Crystal	Symmetry	Functional	Shear modulus of elasticity [GPa]
In3O3Sc	P-3m1, #164	ML-DFT (r2SCAN)	30.8
HfNScSn	P6_3mc, #186	ML-DFT (r2SCAN)	84
MgSe5Si2	Pmma, #51	ML-r2SCAN+rVV10	13.6
Al7As32CrGe8Hg16	P-4, #81	ML-DFT (r2SCAN)	27.9